Estimates for ideal, clean interfaces

According to ML-estimated r²SCAN+rVV10, cubic TiC (100) on a hexagonal ScB2 (0001) substrate has a work of separation of 4.17 J/m2.
According to ML-estimated r²SCAN+rVV10, Ba (110)/orthorhombic perovskite-type NaTaO3 (001) (remark: this method failed a lab check: a work of adhesion's change between two substrates) has a work of separation of 1.22 J/m2.
At the ML-estimated r²SCAN+rVV10 level, Fm-3m NbN(100) on P63/mmc CrSb(10-10) shows a work of separation of 0.87 J/m2.
According to ML-estimated r²SCAN+rVV10, WC-type ZrTe (10-10) on an orthorhombic Sr2In2O5 (100) substrate (remark: this method failed a lab check: work of separation) has a work of separation of 0.88 J/m2.
According to ML-estimated r²SCAN+rVV10, tetragonal Ta5Ge3 (110) on an orthorhombic Pd3S (110) substrate has a work of separation of 4.32 J/m2.
At the ML-estimated r²SCAN+rVV10 level, P63/mmc Co(0001) on Pnma MgB4(100) (remark: this method failed a lab check: work of separation) shows a work of separation of 2.63 J/m2.
According to ML-estimated r²SCAN+rVV10, tetragonal BaMoO4 (112) on a cubic SrO (100) substrate has a work of separation of 0.45 J/m2.
According to ML-estimated r²SCAN+rVV10, I4/mmm VNi3(112) on I-42d CuAlS2(101) (remark: this method failed a lab check: work of separation) has a work of separation of 1.98 J/m2.